Estimates for ideal, clean interfaces

Crystal & Functional & Remark & Result \\
\hline
Fm-3m Co(100) on Pnma Ni2Si(001) & ML-predicted r2SCAN+rVV10 & - & work of separation per unit area 4.43 J m-2 \\
Fm-3m Ca(111) on Pna21 BiInO3(100) & ML-predicted r2SCAN+rVV10 & this method failed a lab check: work of separation & work of separation per unit area 2.84 J m-2 \\
R-3m As(0001) on R-3m PdCoO2(0001) & ML-predicted r2SCAN+rVV10 & - & work of separation per unit area 2.89 J m-2 \\
cubic MgAl₂O₄(100)/trigonal MgBe₂N₂(101̄1) interface & ML-predicted r2SCAN+rVV10 & - & work of separation per unit area 1.52 J m-2 \\
Os(0001) on VB(101) & ML-predicted r2SCAN+rVV10 & this method has passed no lab check, and failed one on pairs that react & interface separation energy 4.72 J m-2 \\
CrB-type NiB(110)/orthorhombic SrNbO₃(100) interface & ML-predicted r2SCAN+rVV10 & - & work of separation per unit area 2.99 J m-2 \\
CrB-type NiB(010)/cubic LuS(100) interface & ML-predicted r2SCAN+rVV10 & - & work of separation per unit area 2.11 J m-2 \\
P6/mmm MgB2(0001) on Fd-3m YRh2(110) & ML-predicted r2SCAN+rVV10 & - & work of separation per unit area 4.59 J m-2 \\
cubic AuZn(110)/tetragonal AlGaAs₂(112) [zincblende (110)] interface & ML-predicted r2SCAN+rVV10 & this method failed a lab check: work of separation & work of separation per unit area 1.44 J m-2 \\
hcp Os(101̄0)/tetragonal TiAl₃(101) interface & ML-predicted r2SCAN+rVV10 & - & work of separation per unit area 4.87 J m-2 \\
hexagonal Hf(0001)/hexagonal Sc₂O₂S(0001) interface & ML-predicted r2SCAN+rVV10 & this method failed a lab check: work of separation & work of separation per unit area 1.83 J m-2 \\
Pb(001) on Hf-ended SrHfO₃(010) & ML-predicted r2SCAN+rVV10 & this method failed a lab check: a work of adhesion's change between two substrates & interface separation energy 0.63 J m-2 \\
tetragonal TiGa₃(001)/tetragonal ZrO₂(100) interface & ML-predicted r2SCAN+rVV10 & this method failed a lab check: work of separation & work of separation per unit area 1.65 J m-2 \\
Pm-3m RuAl(100) on Pm-3m LuMg(100) & ML-predicted r2SCAN+rVV10 & - & work of separation per unit area 4.81 J m-2 \\
chalcopyrite-type CuPN₂(100)/hexagonal WSe₂(0001) interface & ML-predicted r2SCAN+rVV10 & - & work of separation per unit area 0.55 J m-2 \\
hexagonal La₁₀Si₈O₃(101̄0)/B2 YAg(100) interface & ML-predicted r2SCAN+rVV10 & - & work of separation per unit area 1.92 J m-2 \\
cubic Co₂MnSi(111)/tetragonal Ti₂N(111) interface & ML-predicted r2SCAN+rVV10 & - & work of separation per unit area 4.28 J m-2 \\
I41/amd Sn(100) on Ccce AuSn4(001) & ML-predicted r2SCAN+rVV10 & - & work of separation per unit area 1.01 J m-2 \\
tetragonal Ni₃P(101)/fcc Al(111) interface & ML-predicted r2SCAN+rVV10 & - & work of separation per unit area 3.27 J m-2 \\
tetragonal Zr₂Ni(211)/fcc Ni(100) interface & ML-predicted r2SCAN+rVV10 & - & work of separation per unit area 4.53 J m-2 \\
cubic YB₆(110)/cubic BAs(110) interface & ML-predicted r2SCAN+rVV10 & this method failed a lab check: work of separation & work of separation per unit area 1.75 J m-2 \\
L12 ScRh₃(111)/orthorhombic SrCaSi(001) interface & ML-predicted r2SCAN+rVV10 & this method failed a lab check: work of separation & work of separation per unit area 2.47 J m-2 \\
tetragonal Sr₂TiO₄(110)/rhombohedral RbDyO₂(101̄1) interface & ML-predicted r2SCAN+rVV10 & - & work of separation per unit area 0.74 J m-2 \\
1T-PdTe₂(0001)/orthorhombic VB(010) interface & ML-predicted r2SCAN+rVV10 & - & work of separation per unit area 2.8 J m-2 \\